Estimated by a model fitted to DFT

Task: estimate the surrogate HSE06 result for a complex of a H interstitial and Sn incorporated on the Hf sublattice in baddeleyite-type hafnia (remark: shallow levels aren't counted).
Answer: (+1/−1) defect level above the top of the valence band 3.9 eV